Surrogate-model predictions for possibly hypothetical materials

formula  symmetry  case  theory  remark  change in total magnetization [μ_B]
Be2Al9Ca  R-3m  neutral Be vacancy, Be-rich growth conditions  ML-r2SCAN meta-GGA  -  0.0
Al2GaAs3  Cc  neutral As vacancy, As-rich growth conditions  ML-r2SCAN meta-GGA  -  1.0
SrPt2In2  P21/c  neutral In vacancy, In-rich  ML-r2SCAN meta-GGA  -  0.0
MgZn3S4  P-43m  neutral Mg vacancy, Mg-rich  ML-r2SCAN meta-GGA  -  0.0
Bi4Si3O12  I-43d  neutral Si vacancy, Si-rich growth conditions  ML-r2SCAN meta-GGA  -  0.0
AgHgPr2As2O2  P-4m2  neutral Ag vacancy, Ag-rich growth conditions  ML-r2SCAN meta-GGA  4f moments left out  0.0
Sn2CaSrO6  Pmn21  neutral Ca vacancy, Ca-rich growth conditions  ML-r2SCAN meta-GGA  -  1.9
Ag2SrTe2  Pnma  neutral Sr vacancy, Sr-rich growth conditions  ML-r2SCAN+rVV10  -  0.0
BaB6O  P4/mmm  neutral B vacancy, B-rich growth conditions  ML-r2SCAN meta-GGA  -  0.1
TiO2  Pmma  neutral Ti vacancy, Ti-rich growth conditions  ML-r2SCAN+U  -  1.4
Sc2Cr3O12  R-3c  neutral Sc vacancy, Sc-rich growth conditions  ML-r2SCAN meta-GGA  -  1.2
In5NiRh  P4/mmm  neutral Rh vacancy, Rh-rich growth conditions  ML-r2SCAN meta-GGA  -  0.0
CdMgSe2  Pmc21  neutral Cd vacancy, Cd-rich  ML-r2SCAN meta-GGA  -  0.0
Zr7AcN8  Fm-3m  neutral N vacancy, N-rich growth conditions  ML-r2SCAN meta-GGA  -  0.0
La16C  P3m1  neutral La vacancy, La-rich  ML-r2SCAN meta-GGA  -  0.4
Ti2Cu3O7  I4/mmm  neutral Ti vacancy, Ti-rich growth conditions  ML-r2SCAN meta-GGA  -  1.8
TaNd6O12  R-3  neutral O vacancy, O-rich growth conditions  ML-r2SCAN meta-GGA  4f moments left out  -0.5
Cu12As4Se13  I-43m  neutral As vacancy, As-rich growth conditions  ML-r2SCAN meta-GGA  -  0.0
CuBiMn2O5  P4/nmm  neutral Mn vacancy, Mn-rich  ML-r2SCAN+U  -  3.8
Hf2ON2  Cmc21  neutral O vacancy, O-rich growth conditions  ML-r2SCAN meta-GGA  -  0.0
Ga6Ag16Au15  P4/mbm  neutral Au vacancy, Au-rich  ML-r2SCAN meta-GGA  -  0.0
V2Ge3  Cmcm  neutral Ge vacancy, Ge-rich growth conditions  ML-r2SCAN meta-GGA  -  0.0
Sr2GeO4  Cmce  neutral Ge vacancy, Ge-rich growth conditions  ML-r2SCAN meta-GGA  -  0.0
Mg2Be2SiS6  Ima2  neutral S vacancy, S-rich  ML-r2SCAN meta-GGA  -  0.0
Ir4Ba3CaO12  Im-3  neutral Ca vacancy, Ca-rich growth conditions  ML-r2SCAN meta-GGA  -  2.2
PdSn8Pa6HfK6  C2  neutral Hf vacancy, Hf-rich growth conditions  ML-r2SCAN meta-GGA  -  0.2
AgNi4Ca  P42/mnm  neutral Ca vacancy, Ca-rich growth conditions  ML-r2SCAN meta-GGA  -  1.7
Fe2CoN3  Imm2  neutral N vacancy, N-rich growth conditions  ML-r2SCAN meta-GGA  -  0.1
LiMg2GaS4  I-42m  neutral S vacancy, S-rich  ML-r2SCAN meta-GGA  -  0.0
Ag3Al4Ge8H9  P-4m2  neutral Ag vacancy, Ag-rich growth conditions  ML-r2SCAN meta-GGA  -  0.0
ZrInCu5O6  C2/c  neutral In vacancy, In-rich  ML-r2SCAN meta-GGA  -  1.9
AlFe3Mn8Li4O16  Pm  neutral Fe vacancy, Fe-rich growth conditions  ML-r2SCAN+U  -  2.8